1. Hf3Co3Cu10 (space group No. 63): ML-r2SCAN absorption of a small sphere in water (400 to 700 nm) 15.4 μm²/μm³
2. Ba2CdIn (space group No. 225): ML-r2SCAN absorption of a small sphere in water (400 to 700 nm) 31.9 μm²/μm³
3. Zr3NiIn5 (space group No. 189): ML-r2SCAN absorption of a small sphere in water (400 to 700 nm) 11.7 μm²/μm³
4. Nb2Pd3Cu (space group No. 123): ML-r2SCAN absorption of a small sphere in water (400 to 700 nm) 14.5 μm²/μm³
5. Zr6Cr16Sn7 (space group Fm-3m): ML-r2SCAN absorption of a small sphere in water (400 to 700 nm) 12.7 μm²/μm³
6. Ge2CO (space group No. 141): ML-r2SCAN absorption of a small sphere in water (400 to 700 nm) 15.9 μm²/μm³
7. GeSb4As3 (space group No. 160): ML-r2SCAN absorption of a small sphere in water (400 to 700 nm) 8.24 μm²/μm³
8. Ca2LaPd (space group No. 63): ML-r2SCAN absorption of a small sphere in water (400 to 700 nm) 38.6 μm²/μm³